Properties predicted by machine learning for known or invented materials (not simulated directly)

Calculations on Fe$_{3}$Ga$_{4}$Mn$_{9}$Si$_{2}$Sn$_{6}$ (P$\bar{3}$m1, trigonal) with ML-r²SCAN yield a cohesive energy per atom of 3.55 eV per atom.
With ML-HSE06+SOC, we obtain for the junction between Al$_{x}$Ga$_{1-x}$Sb (x = 0.875) and Hg$_{0.4375}$Cd$_{0.1875}$Mg$_{0.375}$Se grown on In$_{0.9625}$Ga$_{0.0375}$P(001) an estimated bandgap of Al$_{0.875}$Ga$_{0.125}$Sb of 1.02 eV.
With ML-r²SCAN, we obtain for Mg2PdZn2 (Amm2) an ε$_{2}$^inter(0.5 eV) of 85.
Calculations on Ba2ErCu3O6 (Pmn2_1, no. 31) with ML-r²SCAN yield a hole effective mass along the c axis of 9.6 m_e.
With ML-r2SCAN with HSE06 band edges, we obtain for MgPd on top of silicon (001), with Ge segregation (remark: this method failed a lab check) a hole barrier height of 0.62 eV.
Calculations on F$_{12}$HgMg$_{4}$Ni (P$\bar{4}$m2, tetragonal) with ML-r2SCAN shifted to the HSE06 gap yield a direct absorption onset at α = 1 μm⁻¹ of 5.64 eV.
With ML-r²SCAN, we obtain for GeLuW (P4/nmm, tetragonal) a wavelength at the reflectance minimum of 563 nm.
Calculations on Ba6GeSe5 (C2/m) with ML-r2SCAN+rVV10 shifted to the HSE06 gap yield a long-wavelength limit of the optical refractive index n$_{∞}$ of 2.45.